Provenance: each value below was estimated by a machine-learned model emulating the named method, and none was calculated or measured. Some random noise has been added.

Our ML-predicted r2SCAN estimate of the minimum segregation energy (interface minus semiconductor interior, at the most favourable site) for interstitial Cu sitting between the Eu film and the Si(001) surface (remark: an idealized interface) is about -3.7 eV.
We report the ML-predicted r2SCAN segregation energy (negative when the best interface site is more stable than a site inside the semiconductor) for YIn3 on Ge(111) with a single F interstitial at the interface (remark: an idealized interface) as about -2.6 eV.
Here the segregation energy (negative when the best interface site is more stable than a site inside the semiconductor) for interstitial Pt located at the Si(111)/PdCu3 boundary (remark: an idealized interface) is given by ML-predicted r2SCAN as about -2.3 eV.
Q: What is the ML-predicted r2SCAN interface segregation energy for one Nb atom in an interstitial position at the junction of K (bcc) and SiGe(110) (remark: an idealized interface)? A: -1.6 eV.
In the case of interstitial Cu at the Mo3Ge/Ge(111) interface (remark: an idealized interface), the dopant segregation energy from ML-predicted r2SCAN is -1.40 eV.
The ML-predicted r2SCAN data give the segregation energy (final minus initial energy as the dopant leaves the semiconductor interior for the best interface site) for the Hf5Ge3/SiGe(001) heterointerface hosting Al at an interstitial site (remark: an idealized interface) as -2.7 eV.
For the PtZn/Si(001) interface with one Hf atom in an interstitial position (remark: an idealized interface), the bulk-to-interface transfer energy (dopant energy at the best interface site minus that in the semiconductor) at the ML-predicted r2SCAN level of theory is -2.7 eV.
Q: What is the ML-predicted r2SCAN solute segregation energy (energy with the dopant at its preferred interface site less that with it in the semiconductor) for an extra Cl atom between lattice sites placed at the Al-on-Si(110) interface (remark: an idealized interface)? A: about -4.07 eV.
The entry for the Au_i defect at the boundary between Si(111) and a film of Pt2Ge (remark: an idealized interface) records the ML-predicted r2SCAN segregation energy as -1.69 eV.
The entry for a single O interstitial at the Ge(110) face beneath a layer of LaGe (remark: an idealized interface) records the ML-predicted r2SCAN segregation energy (final minus initial energy as the dopant leaves the semiconductor interior for the best interface site) as -3.7 eV.
For reference, the ML-predicted r2SCAN segregation energy (energy change on moving the dopant from inside the semiconductor to its most stable interface site) for the amorphous ErLaO3/Si(001) interface with the Al_i defect (remark: an idealized interface; a learned potential made the glass) is about -2.9 eV.
If you need the segregation energy (dopant energy at the best interface site minus that inside the semiconductor) for Se substituting for Ge at the plane of contact between Ag and Ge(110) (remark: an idealized interface), ML-predicted r2SCAN gives -2.16 eV.
